Predictions of a model fitted to DFT for real and hypothetical materials (not calculations).

With ML-r²SCAN, we obtain for C10H12Cl2O5 in P21, #4 a bandgap (r2SCAN, SOC not included) of 3.93 eV. Calculations on KCd2F5 in Immm, #71 with ML-r²SCAN yield a bandgap (r2SCAN, SOC not included) of 4.03 eV. Calculations on LiMg2GaS4 in I-42m, #121 with ML-r²SCAN yield a bandgap (r2SCAN, SOC not included) of 3.76 eV. With ML-r²SCAN, we obtain for Tl2IF3 in C2/m a bandgap (r2SCAN, SOC not included) of 1.89 eV. With ML-r²SCAN, we obtain for CuInSiSe4 in I-4, #82 a bandgap (r2SCAN, SOC not included) of 1.45 eV. With ML-r²SCAN, we obtain for Mg2In4GaSn2N9 in Cmc21, #36 a bandgap (r2SCAN, SOC not included) of 0.84 eV. With ML-r²SCAN, we obtain for SrPaSn2Pb2NO10 in P1, #1 a bandgap (r2SCAN, SOC not included) of 2.51 eV. With ML-r²SCAN, we obtain for Li3BrF2 in P-1, #2 a bandgap (r2SCAN, SOC not included) of 6.10 eV.